Compound & Space group & Case & Theory & Remark & Result \\
\hline
HfBe$_4$GaWN$_7$ & C2, No. 5 & - & ML-r2SCAN & - & electronic part of the relative permittivity at the r²SCAN level 6.16 \\
Ge dissolved in Ni at 850 K & - & - & ML-r2SCAN & - & free energy of grain boundary segregation -0.36 eV \\
Ti$_3$Mg$_{13}$ (031) & Amm2, No. 38 & - & ML-r2SCAN & - & specific surface energy 0.94 J/m² \\
yttrium iron gold nitride (Y10Fe3AuN2) & C2/m & neutral N vacancy, N-rich & ML-r2SCAN & - & formation enthalpy 3.77 eV \\
CrTiO$_4$ & P2$_1$/c, No. 14 & - & ML-r2SCAN & - & bulk resistivity at room temperature 72 micro-ohm cm \\
CrO$_2$(100) on a BaMg$_2$P$_2$(0001) substrate & - & - & ML-r2SCAN+rVV10 & this method failed a lab check & work per unit area to separate the interface into two free surfaces 1.61 J/m² \\
ScAlO$_3$ & Pnma, No. 62 & vacancy on the Sc sublattice, growth conditions giving the lowest defect formation energy & ML-r2SCAN with HSE06 band edges & further charges may be stable & defect formation energy at mid-gap 0.17 eV \\
amorphous Co$_{39}$Si$_{42}$N$_7$H$_{12}$ (mass density 1.994 g cm⁻³) & - & - & ML-r2SCAN+rVV10 & a learned potential made the glass & energy of formation -0.06 eV atom⁻¹ \\